Machine-learning estimates, not calculations

According to surrogate HSE06 hybrid DFT, interstitial Cl next to interstitial Mn in diamond-cubic Ge in Fd-3m has a binding energy Eb (neutral pair from neutral constituents, isolated defects minus complex) of 1.02 eV.

At the ML-HSE06 hybrid DFT level, a C interstitial paired with F incorporated on the O sublattice in HfO₂ in Pca2₁, orthorhombic shows a binding energy Eb (Fermi level at the host's own trapped hole's level, isolated defects minus complex) of -0.75 eV.